A fitted model's guesses for materials that may not exist (not calculations):

With ML-r2SCAN and HSE06, we obtain for Ga4SnS4 [No. 205] a static ε_r of 10.5.
Calculations on Pr2NdCu3O9 [No. 62] with ML-DFT-r2SCAN yield a static ε_r of 23.9.